Estimates only: a machine-learned model predicted what each named method would give, and no value below is a calculation or measurement. Some random noise has been added.

Next is one C atom in place of a host Zn atom immediately neighbouring substitutional S on the Se site in zinc-blende ZnSe, where ML-HSE06 puts the neutral binding energy (referenced to the two isolated neutral defects, positive if pairing is favoured) at 0.8 eV.
Property: neutral-state binding energy; system: CdTe (F-43m) containing one Nb atom in place of a host Cd atom and one Bi atom in place of a host Te atom as nearest neighbours; ML-HSE06 value: 1.88 eV.
Note that the ML-HSE06 pairing energy (isolated neutral defects minus neutral pair, positive if bound) for a defect pair in bulk hexagonal BN with interstitial Ru next to the Ga_B substitutional defect is 1.4 eV.
With the ML-HSE06 functional, the pair binding energy (energy of the isolated neutral defects minus that of the neutral pair) for interstitial O with one Zr atom in an interstitial position as its nearest neighbour in quartz-type GeO2 works out to 4.7 eV.
For the neutral-pair binding energy (positive when the pair is more stable than its separate neutral parts) of a complex of Sr on the Ge sublattice and a single Zr interstitial at nearest-neighbour separation in quartz-type GeO2, ML-HSE06 yields 8.2 eV.
ML-HSE06 | Al2O3 (R-3c) with one F atom in an interstitial position sitting right next to Ba on the Al sublattice (remark: all defects neutral) | defect-defect binding energy | 0.7 eV
Q: What is the ML-HSE06 pair stabilization energy (energy saved by combining two neutral defects into a neutral complex) for a complex of one Si atom in place of a host Se atom and an extra O atom between lattice sites at nearest-neighbour separation in WSe2 (P63/mmc)? A: about 1.7 eV.
As for the 1NN complex of substitutional Br on the S site with one Cu atom in place of a host Mo atom in monolayer MoS2, the neutral-pair binding energy with ML-HSE06 comes out at 2.3 eV.
As for Br substituting for O and Pt at an interstitial site side by side in θ-Al2O3, the defect binding energy (pair and separate parts all uncharged, positive means bound) with ML-HSE06 comes out at -0.7 eV.
This section concerns a defect pair in monolayer MoTe2 with a vacancy on the Mo sublattice next to a vacancy on the Mo sublattice, whose binding energy (cost of moving the two defects far apart, all species neutral) in ML-HSE06 is 1.8 eV.
Our ML-HSE06 estimate of the neutral-pair binding energy for the 1NN complex of an interstitial Mo atom with substitutional S on the O site in ZrSiO4 is 0.5 eV.
For a system consisting of the Sb-on-O substitution adjacent to the Ni_Y substitutional defect in Y2O3 (Ia-3), the ML-HSE06 neutral-pair binding energy is 3.42 eV.
ML-HSE06 predicts the defect binding energy (pair and separate parts all uncharged, positive means bound) for the Sn_Al substitutional defect immediately neighbouring Ru at an interstitial site in θ-Al2O3 to be 1.1 eV.
ML-HSE06 | a complex of In on the Al sublattice and Zn on the Al sublattice at nearest-neighbour separation in zinc-blende AlAs | binding energy (drop in energy from two distant neutral defects to one neutral pair) | 0.3 eV
Our ML-HSE06 estimate of the neutral binding energy (referenced to the two isolated neutral defects, positive if pairing is favoured) for a pair of adjacent defects in zinc-blende AlAs comprising substitutional C on the As site and the Cl_As substitutional defect is about 1.9 eV.
What does ML-HSE06 give for the pairing energy (isolated neutral defects minus neutral pair, positive if bound) of As at a site normally held by Ga directly beside one N atom in place of a host O atom in β-Ga2O3? 3.34 eV.
